Estimates for ideal, clean interfaces

## hexagonal WC(10-11) grown on trigonal Ti2O(10-10)
ML-r²SCAN+rVV10 results
work of separation: 5.12 J/m²

## cubic Cu3TaTe4(100) grown on cubic CsBr(100)
ML-r²SCAN+rVV10 results
work of separation: 0.42 J/m²

## hexagonal BN(0001) grown on tetragonal AgYTe2(100)
ML-r²SCAN+rVV10 results
work of separation: 0.2 J/m²

## tetragonal NbAs(101) grown on rhombohedral AgScO2(01-12)
ML-r²SCAN+rVV10 results
remark: this method failed a lab check: work of separation
work of separation: 1.5 J/m²

## cubic SrHg(110) grown on hexagonal Pt2B(0001)
ML-r²SCAN+rVV10 results
work of separation: 2.82 J/m²

## tetragonal NbTe4(100) grown on tetragonal TaAs(001)
ML-r²SCAN+rVV10 results
work of separation: 2.07 J/m²

## cubic Cu(111) grown on rhombohedral NdAlO3(01-12)
ML-r²SCAN+rVV10 results
remark: this method failed a lab check: work of separation
work of separation: 1.06 J/m²

## hexagonal Ru(10-11) grown on orthorhombic NiSi(111)
ML-r²SCAN+rVV10 results
work of separation: 4.97 J/m²